Estimates for ideal, clean interfaces

monoclinic dicopper tin trisulfide (010)/rhombohedral BiAlO3(11-20) interface by ML-r²SCAN+rVV10 → work of separation per unit area 1.3 J m-2
L12 NbRh3(111)/α-AlAsO4(0001) interface by ML-r²SCAN+rVV10 (remark: this method failed a lab check: work of separation) → work of separation per unit area 2 J m-2
fcc cobalt(111)/cubic cesium lead fluoride (100) interface by ML-r²SCAN+rVV10 (remark: this method failed a lab check: work of separation) → work of separation per unit area 0.7 J m-2
tin(100)/YLF(101) by ML-r²SCAN+rVV10 (remark: this method failed a lab check: a work of adhesion's change between two substrates) → interface separation energy 0.3 J m-2